Q: What does ML-r2SCAN+rVV10 give for rhombohedral GaInS3 (R3m) (remark: without LO-TO splitting)?
A: The highest Γ-point phonon frequency is 373 cm⁻¹.

Task: estimate the ML-r2SCAN result for Sr2GdCu2UO8 (P4/mbm) (remark: without LO-TO splitting).
Answer: highest Γ-point phonon frequency 721 cm⁻¹

Q: What does ML-r2SCAN give for Sr2VN3 (C2/c) (remark: without LO-TO splitting)?
A: The highest Γ-point phonon frequency is 951 cm⁻¹.

Task: estimate the ML-r2SCAN result for rhombohedral Ni(OH)2·H2O (R3) (remark: without LO-TO splitting).
Answer: highest Γ-point phonon frequency 3566 cm⁻¹

Task: estimate the ML-r2SCAN result for orthorhombic Sr8N (Cmmm) (remark: without LO-TO splitting).
Answer: highest Γ-point phonon frequency 304 cm⁻¹

Task: estimate the ML-r2SCAN result for monoclinic AlYb2Ag3O6 (C2/m) (remark: without LO-TO splitting).
Answer: highest Γ-point phonon frequency 662 cm⁻¹

Task: estimate the ML-r2SCAN result for orthorhombic VSrO3Cl (Pnma) (remark: without LO-TO splitting).
Answer: highest Γ-point phonon frequency 983 cm⁻¹

Task: estimate the ML-r2SCAN+rVV10 result for monoclinic AlIn2Te3 (C2/m) (remark: without LO-TO splitting).
Answer: highest Γ-point phonon frequency 364 cm⁻¹

Task: estimate the ML-r2SCAN+rVV10 result for orthorhombic CrGaMgS4 (Imma) (remark: without LO-TO splitting).
Answer: highest Γ-point phonon frequency 397 cm⁻¹

Task: estimate the ML-r2SCAN+rVV10 result for orthorhombic AgAl5Te6Se2 (Pmna) (remark: without LO-TO splitting).
Answer: highest Γ-point phonon frequency 409 cm⁻¹

Task: estimate the ML-r2SCAN result for monoclinic BaSbO3 (C2/m) (remark: without LO-TO splitting).
Answer: highest Γ-point phonon frequency 651 cm⁻¹

Q: What does ML-r2SCAN give for triclinic Be2NbC2 (P-1) (remark: without LO-TO splitting)?
A: The highest Γ-point phonon frequency is 903 cm⁻¹.

Task: estimate the ML-r2SCAN result for monoclinic NpTlO4 (C2/c) (remark: without LO-TO splitting).
Answer: highest Γ-point phonon frequency 765 cm⁻¹

Q: What does ML-r2SCANh give for monoclinic Al2Cu2SeO3 (C2) (remark: without LO-TO splitting)?
A: The highest Γ-point phonon frequency is 781 cm⁻¹.

Task: estimate the ML-r2SCAN+rVV10 result for tetragonal Al2SbP (I-42d) (remark: without LO-TO splitting).
Answer: highest Γ-point phonon frequency 428 cm⁻¹

Q: What does ML-r2SCAN+rVV10 give for orthorhombic Ge3Se5 (Pmmn) (remark: without LO-TO splitting)?
A: The highest Γ-point phonon frequency is 288 cm⁻¹.

Task: estimate the ML-r2SCAN+U result for MnPuF6 (Fm-3m) (remark: without LO-TO splitting).
Answer: highest Γ-point phonon frequency 538 cm⁻¹

Task: estimate the ML-r2SCAN+rVV10 result for TlGdSiS4 (P21) (remark: without LO-TO splitting).
Answer: highest Γ-point phonon frequency 560 cm⁻¹

Task: estimate the ML-r2SCAN+U result for trigonal Ti3YLiO8 (P3m1) (remark: without LO-TO splitting).
Answer: highest Γ-point phonon frequency 812 cm⁻¹

Q: What does ML-r2SCAN+rVV10 give for RbLiLa2Te4 (Cmcm) (remark: without LO-TO splitting)?
A: The highest Γ-point phonon frequency is 297 cm⁻¹.

Task: estimate the ML-r2SCAN result for rhombohedral Sr3SeO6 (R-3) (remark: without LO-TO splitting).
Answer: highest Γ-point phonon frequency 699 cm⁻¹

Task: estimate the ML-r2SCANh result for triclinic W2EuSrN2O5 (P1) (remark: without LO-TO splitting).
Answer: highest Γ-point phonon frequency 991 cm⁻¹

Task: estimate the ML-r2SCANh result for orthorhombic CdNa2GeO4 (Pmn21) (remark: without LO-TO splitting).
Answer: highest Γ-point phonon frequency 753 cm⁻¹

Q: What does ML-r2SCAN+rVV10 give for Sr2C2S (R-3m) (remark: without LO-TO splitting)?
A: The highest Γ-point phonon frequency is 1811 cm⁻¹.